Values estimated by a neural network (not calculations)

ML-DFT-r2SCAN gives Ga2Ge (space group P2/m) a shear modulus μ of 28.2 GPa.
ML-DFT-r2SCAN predicts that AgAs2Cs5 (space group R-3m) has an electronic part of the relative permittivity at the r²SCAN level of 6.08.